Machine-learning estimates for known or invented materials (not first-principles results)

crystal & space group & system & method & remark & result \\
\hline
LaSi2 & P-3m1 & - & ML-r2SCAN & - & plasma energy in r2SCAN 5.28 eV \\
cubic ZnS(100)/cubic SrO(100) stack & - & - & ML-r2SCAN+rVV10 with HSE06 band edges & - & valence offset (film less substrate) 0.89 eV \\
ScSb$_{3}$S$_{6}$ & Pbam, orthorhombic & Cl-for-S substitution & ML-r2SCAN+rVV10 with HSE06 band edges & further charges may be stable & transition level above valence band (+1/0) 1.66 eV \\
monolayer BiOI supported on VTe$_{2}$ & - & - & ML-r2SCAN+rVV10 with HSE06 band edges & this method failed a lab check & electron barrier 0.05 eV \\
ScIn$_{7}$O$_{12}$ & C2/c, monoclinic & interstitial In & ML-HSE06 & further charges may be stable & transition level above valence band (0/-1) 3.43 eV \\
Hf2PbN & P63/mmc & - & ML-r2SCAN & - & phonon-limited resistivity at 300 K 20.3 μΩ cm \\
Tl$_{2}$(BO$_{3}$)Br & P321, trigonal & Bi-for-Tl substitution, in the growth environment that most promotes this defect & ML-r2SCAN with HSE06 band edges & further charges may be stable & formation energy with Fermi level in mid gap 0.40 eV \\
CsGdPdO$_{3}$ & C2/m, monoclinic & - & ML-r2SCAN & - & hole mass 3.00 m_e \\
cubic NdSb(100)/Pt(100) (Im$\bar{3}$m) & - & - & ML-r2SCAN+rVV10 & this method failed a lab check & work of separation 3.16 J/m² \\
BaYAuTeSe$_{2}$ & C2/m, monoclinic & Au vacancy & ML-HSE06 & further charges may be stable & transition level above valence band (0/-1) 0.00 eV \\
amorphous magnesium scandium oxynitride (Sc/(Mg+Sc) = 0.43, N/(N+O) = 0.4) & - & - & ML-r2SCAN+rVV10 & a learned potential made the glass & density 3.29 g/cm³ \\
BaSnIr$_{2}$O$_{6}$ & Imma, orthorhombic & (121) facet & ML-r2SCAN & - & surface energy 1.18 J/m2 \\
Ba16TiIr3Pd2Pt6Rh8 & Cmmm & - & ML-PBEsol & - & bulk modulus 58 GPa \\
Zn$_{3}$Al$_{6}$SiP$_{4}$Se$_{8}$ & I$\bar{4}$, tetragonal & - & ML-r2SCAN & - & estimated band gap 2.24 eV \\
β-sodium gallate & - & - & ML-r2SCAN & - & mean electron effective mass 0.38 m_e \\
AgSbSe2 & Pnma & - & ML-r2SCAN & - & static dielectric constant 35.6 \\